Surrogate-model predictions

Crystal	Theory	Remark	Ideal work of separation [J/m^2]
cubic PtAl (110) deposited on hexagonal PtSn (10-10)	surrogate r2SCAN+rVV10	-	2.51
cubic YbHg (110) deposited on cubic CoGa (110)	surrogate r2SCAN+rVV10	-	2.24
cubic BP (110) deposited on cubic RuSi (100)	surrogate r2SCAN+rVV10	-	2.45
Al3Sc (111)/B-type pentoxide-structured Ta2O5 (100)	surrogate r2SCAN+rVV10	this method failed a lab check: a work of adhesion's change between two substrates	1.32
tetragonal Nb3Si2 (111) deposited on rutile-type IrO2 (100)	surrogate r2SCAN+rVV10	-	4.65
orthorhombic Ag3Sn (100) deposited on orthorhombic Na2PtO2 (011)	surrogate r2SCAN+rVV10	this method failed a lab check: work of separation	0.67
cubic ZrN (100) deposited on cubic OsSi (100)	surrogate r2SCAN+rVV10	this method failed a lab check: work of separation	3.97
Zn (0001)/Sr-ended cubic perovskite-structured SrMoO3 (001)	surrogate r2SCAN+rVV10	this method has passed no lab check, and failed one on pairs that react	0.97
monoclinic TaAs2 (20-1) deposited on monoclinic HfTe3 (001)	surrogate r2SCAN+rVV10	-	0.44
3C-Ag (111) deposited on polar orthorhombic ZrO2 (100)	surrogate r2SCAN+rVV10	this method failed a lab check: work of separation	0.7
Fm-3m NbC(100) on P4/mcc TaTe4(110)	surrogate r2SCAN+rVV10	-	0.54
cubic YPd3 (111) deposited on hexagonal WC (10-10)	surrogate r2SCAN+rVV10	-	3.44
Fd-3m MgCu2(100) on Pm-3m RuAl(100)	surrogate r2SCAN+rVV10	-	3.95
I-42d CuBS2(110) on R-3m NaYS2(10-14)	surrogate r2SCAN+rVV10	-	0.39
α-Ga (001) deposited on antifluorite Rh2P (111)	surrogate r2SCAN+rVV10	-	2.2
P4/mmm TiAl(101) on P63/mmc MoSe2(0001)	surrogate r2SCAN+rVV10	this method failed a lab check: work of separation	0.98
rhombohedral YOF (0001) deposited on matlockite-type CaHBr (001)	surrogate r2SCAN+rVV10	-	0.21
face-centered cubic Rh (111) deposited on rhombohedral ZnSnF6 (01-12)	surrogate r2SCAN+rVV10	this method failed a lab check: work of separation	0.42
Pm-3m PaIr3(100) on P6/mmm LaGa2(10-12)	surrogate r2SCAN+rVV10	-	3.76
Cmcm YGe3(010) on Cmcm Sr3Sn2O7(100)	surrogate r2SCAN+rVV10	this method failed a lab check: work of separation	2.09
tetragonal TiSb2 (110) deposited on MAX-phase Zr2InN (0001)	surrogate r2SCAN+rVV10	-	3.49
cubic HfN (100) deposited on tetragonal MnAl (001)	surrogate r2SCAN+rVV10	-	2.81
bct In (110) deposited on trigonal GeO2 (10-11)	surrogate r2SCAN+rVV10	this method failed a lab check: work of separation	1.54
B2 PrHg (111) deposited on cubic Ca3BiN (110)	surrogate r2SCAN+rVV10	this method failed a lab check: work of separation	1.6
body-centered cubic V (110) deposited on tetragonal ZrH2 (101)	surrogate r2SCAN+rVV10	-	3.38
cubic BaMoO3 (110) deposited on rhombohedral NiS (02-21)	surrogate r2SCAN+rVV10	-	1.26
K (110)/anti-rutile-structured Ti2N (101)	surrogate r2SCAN+rVV10	this method has passed no lab check, and failed one on pairs that react	0.78
Rh (111)/litharge-structured PbO (001)	surrogate r2SCAN+rVV10	this method failed a lab check: a work of adhesion's change between two substrates	1.26
Be(0001) on MoO3(100) (molybdite structure)	surrogate r2SCAN+rVV10	this method failed a lab check: a work of adhesion's change between two substrates	2.58
A15 W (110) deposited on body-centered cubic Na (110)	surrogate r2SCAN+rVV10	-	1.48
CoAl (110)/B-ended rhenium diboride-structured ReB2 (0001)	surrogate r2SCAN+rVV10	this method has passed no lab check, and failed one on pairs that react	3.32
CaF2-type NiSi2 (111) deposited on rhombohedral PtTe (0001)	surrogate r2SCAN+rVV10	-	1.07